Surrogate-model predictions

Calculations on Si atom at an interstitial site with charge +2 in rutile SnO2 with ML-estimated r2SCAN yield a long-range migration barrier of 1.28 eV.

Calculations on a Li atom occupying an Al site next to Si in place of one N atom in wurtzite AlN with ML-estimated HSE06 yield a pair binding energy (Li_Al(+1) + Si_N(+3) → Li_Al–Si_N(+4)) of 6.35 eV.

With ML-predicted HSE06, we obtain for a K interstitial beside Sr replacing a Be atom in wurtzite BeO (remark: shallow levels aren't counted) a E(+2/+1) − E_VBM of 0.41 eV.

Calculations on diffusing Ni interstitials in the 0 charge state in InP (F-43m) (zinc-blende) with surrogate HSE06 yield a migration barrier of 0.72 eV.

Calculations on the Sn_Hf-Te_O pair in monoclinic HfO2 with ML-HSE06 (remark: shallow levels aren't counted) yield a transition level above valence band (0/-2) of 4.53 eV.

With ML-predicted HSE06, we obtain for the nearest-neighbour configuration of the La-on-Ti substitution and the La-on-Ti substitution in anatase TiO2 (I41/amd) (remark: shallow levels aren't counted) a +1/0 level relative to the VBM of 0.88 eV.

Calculations on a nearest-neighbor pair of Si replacing a C atom and a Mg_Si substitution in 4H-SiC with surrogate HSE06 (remark: shallow levels aren't counted) yield a transition level above valence band (+3/+2) of 0.17 eV.

With surrogate HSE06, we obtain for the O vacancy in the first coordination shell of the Sr-on-Ga substitution in beta-Ga2O3 a binding energy (Fermi level at the conduction band's bottom) of 0.54 eV.

With surrogate HSE06, we obtain for a complex of oxygen in place of one germanium atom and interstitial beryllium in germanium a charge-conserving binding energy for O_Ge(0) + Be_i(+2) → O_Ge–Be_i(+2) of 1.73 eV.

Calculations on Mn on Ga's site next to interstitial O in wurtzite GaN (P63mc) with ML-estimated HSE06 (remark: shallow levels aren't counted) yield a ε(+1/0) above the valence band maximum of 0.79 eV.

With ML-estimated HSE06, we obtain for a Fe_i interstitial beside a Cu_i interstitial in silicon (remark: shallow levels aren't counted) a +1/0 level relative to the VBM of 0.92 eV.

With ML-HSE06, we obtain for a nearest-neighbor pair of an extra, interstitial Cr atom and substitutional F on the O sublattice in orthorhombic Si2N2O a pair binding energy for a Fermi level at mid-gap of 0.77 eV.

Calculations on the -1 state of P interstitial in Cu2O (cuprite) with surrogate r2SCAN yield an activation energy for migration of 0.76 eV.

Calculations on Li at an interstitial site adjacent to I at a site normally held by Te in zinc-blende CdTe with ML-HSE06 (remark: shallow levels aren't counted) yield a transition level for +2/0 relative to the VBM of 1.43 eV.

With ML-HSE06, we obtain for the 1NN complex of substitutional Zr on the Si site with the Mg_Si substitutional defect in β-Si3N4 a binding energy of the complex formed via Mg_Si(0) + Zr_Si(0) + h⁺ → Mg_Si–Zr_Si(+1) of 0.71 eV.

Calculations on Al at a site normally held by Zn and the Co interstitial side by side in zinc-blende ZnSe with ML-estimated HSE06 yield a neutral-state association energy of 0.2 eV.